Na4La3BiS8 (R-3m) / ML-r2SCAN+rVV10 / hole mass (in the ab plane) 1.39 m_e
CaMn2O3 (Cmc21) / ML-r2SCAN / volume 14.1 Å³ per atom
C12H10N2S2 (P21) / ML-r2SCAN+rVV10 shifted to the HSE06 gap / refractive index at long wavelengths 1.90
orthorhombic IrGe(001)/L12 VIr3(100) junction / ML-r2SCAN+rVV10 / shortest distance across 2.44 Å
Ga2Ag2As4Se5S5 (I212121) / ML-r2SCAN / Debye temperature 182 K
LuTaO4 (Cmmm) / ML-r2SCAN shifted to the HSE06 gap / onset of direct absorption at 1 per μm 5.29 eV
antiperovskite Sc3SnC / ML-r2SCAN / absorption of a small sphere in water (700 to 1350 nm) 3.11 μm²/μm³
interface of Hg0.1875Zn0.8125S0.25Se0.75 with GaAs grown on Ge(110) / ML-HSE06+SOC / estimated first layer's gap 1.84 eV